Rough figures, taken from calculations and perturbed at random

- polar orthorhombic HfO₂, Cr diffusing interstitially, q=0, unpaired electrons: 2: approximate DFT-r2SCAN (remark: If the spin changes on the way, to 4 unpaired electrons, the barrier in r2SCAN could be as low as 1.75 eV; If the spin changes on the way, to 4 unpaired electrons, the barrier in HSE06 could be as low as 1.60 eV) ΔEm ([0 0 1] direction) 2.68 eV